Rough figures, taken from calculations and perturbed at random

{"compound": "periclase (magnesia)", "system": "gallium-gallium pair (Ga(Mg)–Ga(Mg))", "method": "approximate DFT-HSE06", "Eb (energy released on pairing) for (Ga(Mg)-Ga(Mg)) (q = 0) formed from Ga(Mg) (q = -1) + Ga(Mg) (q = +1) [eV]": 0.53}
{"compound": "alpha-calcium difluoride", "system": "fluorine-fluorine pair (F(i)–F(i))", "method": "approximate DFT-HSE06", "Eb (energy released on pairing) for neutral pair from neutral constituents [eV]": 0.17}
{"compound": "cubic BAs", "space_group": "F-43m", "system": "Si on As's site next to interstitial H", "method": "approximate DFT-HSE06", "Eb (energy released on pairing) for Fermi level at the valence band maximum [eV]": 1.89}
{"compound": "germanium-I", "system": "bismuth-hydrogen pair (Bi(Ge)–H(i))", "method": "approximate DFT-HSE06", "Eb (energy released on pairing) for (Bi(Ge)-H(i)) (q = 0) formed from Bi(Ge) (q = +1) + H(i) (q = -1) [eV]": 0.95}
{"compound": "indium gallium zinc oxide", "space_group": "P2/m", "system": "aluminum-nitrogen pair (Al(Ga)–N(O)), long-range-ordered alloy", "method": "approximate DFT-HSE06", "Eb (energy released on pairing) for (Al(Ga)-N(O)) (q = 0) formed from Al(Ga) (q = 0) + N(O) (q = 0) [eV]": -0.38}
{"compound": "alpha-Al2O3", "space_group": "R-3c", "system": "Ge on Al's site next to Ti on Al's site", "method": "approximate DFT-HSE06", "remark": "some electrons of Ge_Al–Ti_Al(-3) may be the host's own", "Eb (energy released on pairing) for (Ge(Al)-Ti(Al)) (q = -3) formed from Ge(Al) (q = -2) + Ti(Al) (q = -1) [eV]": -0.11}
{"compound": "zinc-blende Si0.5Ge0.5", "space_group": "F-43m", "system": "antimony-fluorine pair (Sb(Si)–F(i)), long-range-ordered alloy", "method": "approximate DFT-HSE06", "remark": "F_i can rearrange into a lower defect", "Eb (energy released on pairing) for (Sb(Si)-F(i)) (q = 0) formed from Sb(Si) (q = +1) + F(i) (q = -1) [eV]": 0.34}
{"compound": "cubic scandium(III) oxide", "system": "nitrogen-vacancy pair (N(O)–V(Sc))", "method": "approximate DFT-HSE06", "Eb (energy released on pairing) for (N(O)-V(Sc)) (q = +1) formed from N(O) (q = +1) + V(Sc) (q = 0) [eV]": 4.91}